| compound | functional | contact potential [eV] |
|---|---|---|
| I4/mcm CoSn2(101) on Pnma IrSi(011) | ML-r²SCAN+rVV10 | -0.55 |
| film of ScAl3(111) on Sc2C(0001), lattice match 2 | ML-r²SCAN+rVV10 | 0.22 |
| film of TiN(100) on Ti3AlC(100), lattice match 3 | ML-r²SCAN+rVV10 | -1.52 |
| Im-3m Ta(111) on P63/mmc AuSn(10-11) | ML-r²SCAN+rVV10 | -0.62 |
| film of Sn(110) on Mg(10-11), lattice match 3 | ML-r²SCAN+rVV10 | 0.71 |
| film of Y2C3(100) on SrMg(100) | ML-r²SCAN+rVV10 | -0.30 |
| film of Mo2B(101) on VN(100) | ML-r²SCAN+rVV10 | 0.38 |
| P4/mmm MnIr(110) on I4/mmm Hf3Te2(001) | ML-r²SCAN+rVV10 | 0.74 |
| P63/mmc Zr3Al3C5(0001) on Fd-3m LaRu2(100) | ML-r²SCAN+rVV10 | -0.70 |
| film of TiSi(110) on Cu15Si4(100) | ML-r²SCAN+rVV10 | -0.58 |
| film of V2B3(010) on Ta2Se(001) | ML-r²SCAN+rVV10 | 0.38 |
| film of Ti(0001) on WC(10-10), lattice match 3 | ML-r²SCAN+rVV10 | -0.75 |
| film of ScSi(010) on In(101) | ML-r²SCAN+rVV10 | -1.36 |
| film of VB2(10-11) on Ta2Ni(211) | ML-r²SCAN+rVV10 | 0.31 |
| film of YGa2(0001) on ScPt3(111), lattice match 3 | ML-r²SCAN+rVV10 | -1.06 |
| film of Al(111) on Co2B(110) | ML-r²SCAN+rVV10 | -0.61 |
| P63/mmc PtSb(10-10) on Im-3m W(110) | ML-r²SCAN+rVV10 | -0.33 |
| film of ScPd3(111) on SmRh(111) | ML-r²SCAN+rVV10 | 0.70 |
| Fm-3m ZrB12(110) on I4/mcm Nb5Ge3(110) | ML-r²SCAN+rVV10 | 1.14 |
| film of Ta(110) on HoRh(110) | ML-r²SCAN+rVV10 | 1.20 |
| film of V3Sb(110) on ScAl3(100) | ML-r²SCAN+rVV10 | -0.62 |
| P4/mmm FeNi(001) on R32 Ni3Se2(10-11) | ML-r²SCAN+rVV10 | 0.07 |
| film of HfH2(112) on CuSe2(010) | ML-r²SCAN+rVV10 | -2.03 |
| film of HfMo2(111) on Ir2P(110) | ML-r²SCAN+rVV10 | -0.61 |
| film of ScPd3(110) on Nb3Au(111) | ML-r²SCAN+rVV10 | 0.49 |
| P6/mmm TiB2(10-11) on Cmcm Pd3S(001) | ML-r²SCAN+rVV10 | -0.21 |
| film of TiSb2(101) on CuAu3(100), lattice match 2 | ML-r²SCAN+rVV10 | -0.67 |
| film of Pt2Ge3(100) on NdMg2(111) | ML-r²SCAN+rVV10 | 1.50 |
| film of NdHg(110) on Rh2P(100) | ML-r²SCAN+rVV10 | -1.30 |
| film of Hf(10-11) on YSe(100) | ML-r²SCAN+rVV10 | 1.38 |
| film of Mo3Ge(111) on Cu(100) | ML-r²SCAN+rVV10 | -0.50 |
| Im-3m Nb(110) on P63/mmc MnSb(10-10), fit 2 | ML-r²SCAN+rVV10 | 0.01 |